Properties predicted by machine learning for real and hypothetical materials (not simulated directly).

Within ML-r²SCANh, Al3 B4 Ga1 Na6 O15 (P-1, No. 2) is found to have a static permittivity of 5.91.
Within ML-r²SCAN+rVV10 with HSE06 band edges, a Zr2InN(0001) contact to MgWO4(010) (remark: this method failed a lab check) is found to have an electron barrier of 0.37 eV.
Within ML-r²SCAN+rVV10, Fm-3m Ca(100) on I-4 Zr3Te(100) (remark: this method failed a lab check) is found to have a work of separation of 1.50 J/m².
Bi16 C1 Ca3 Eu12 Nb2 (I4/m, No. 87) was studied in ML-r²SCAN, where its bulk modulus equals 38.6 GPa.
Within ML-r²SCAN+rVV10, a film of Cu3Au(100) on Y4C5(100) (remark: this method failed a lab check) is found to have a work of separation of 2.27 J/m².
Within ML-r²SCAN, ordered Hf0.75Zr0.25Fe (P4/mmm, No. 123) is found to have a bulk modulus of 153 GPa.
Ti6Mn5Co intermetallic (Immm, No. 71) was studied in ML-r²SCAN, where its shear modulus equals 59 GPa.
Within ML-HSE06 + spin-orbit coupling, the junction between InAs and CdS0.6875Te0.3125 (substrate: GaSb(110)) (remark: this method failed a lab check) is found to have a hole barrier from the first layer into the second of 0.59 eV.
Within ML-r²SCANh, Hf3MoO9 (hafnium molybdenum oxide) (P-1, No. 2) (remark: without LO-TO splitting) is found to have a top optical phonon of 904 cm-1.
Within ML-r²SCAN, MgSc2GaO (magnesium scandium gallium oxide) (P4/mmm, No. 123) is found to have a plasma frequency of 3.38 eV.
Within ML-r²SCAN+rVV10, Pm-3m SmRh(110) on I41/amd TaBO4(110) (remark: this method failed a lab check) is found to have a work of separation of 1.95 J/m².
Within ML-HSE06 + spin-orbit coupling, the junction between AlP and InAs0.25P0.75 (substrate: GaAs(001)) (remark: this method failed a lab check) is found to have a hole barrier from the first layer into the second of -0.77 eV.
Dy2ThSi4 (dysprosium thorium silicide) (Immm, No. 71) was studied in ML-r²SCAN, where its plasma frequency equals 3.43 eV.
Within ML-r²SCAN+rVV10, P63/mmc Ta4AlC3(0001) on Pnma NdRhO3(001) (remark: this method failed a lab check) is found to have a work of separation of 4.53 J/m².
antimonene monolayer contacted by Pt3Sn(111) was studied in ML-r²SCAN+rVV10, where its unrelaxed work of separation equals 1.66 J/m².
the junction between PbHfO3 and La0.5Bi0.5In0.5Y0.5O3 (substrate: BiLuO3(001)) was studied in an ML model of a dielectric-dependent hybrid + spin-orbit coupling (remark: this method failed a lab check), where its electron barrier from the first layer into the second equals 0.61 eV.